Estimated by a model fitted to DFT

## Hf0.5Zr0.5O2 in hafnia's polar orthorhombic form, with Hf and Zr in alternate (001) planes, Mn_Zr-P_Hf complex
ML-HSE06 results
remark: shallow levels aren't counted
E(-3/-4) − E_VBM: 4.69 eV

## ferroelectric orthorhombic HfO2, complex of Li on the Hf sublattice and Mo on the Hf sublattice at nearest-neighbour separation
surrogate HSE06 results
remark: shallow levels aren't counted
position of the -1/-2 level above the VBM: 3.38 eV

## α-Al2O3, substitutional Nb on the Al site and the Fe_Al substitutional defect side by side
surrogate HSE06 results
remark: shallow levels aren't counted
transition level for -1/-2 relative to the VBM: 7.15 eV

## wurtzite GaN, K_Ga-P_N pair
ML-predicted HSE06 results
remark: shallow levels aren't counted
-1/-2 ionization level above the VBM: 1.89 eV

## monoclinic Ga2O3, nearest-neighbor pair of Ge replacing a Ga atom and a C atom occupying an O site
surrogate HSE06 results
remark: shallow levels aren't counted
transition level above valence band (+1/0): 3.14 eV

## diamond cubic Si (space group Fd-3m), interstitial N atom and the V_Si defect side by side
ML-HSE06 results
remark: shallow levels aren't counted
energy of the +1/0 transition above the valence band top: 0.29 eV

## 4H-SiC, complex of substitutional In on the Si sublattice and S at a Si site
ML-HSE06 results
remark: shallow levels aren't counted
location of ε(+1/0) above the valence band edge: 2.33 eV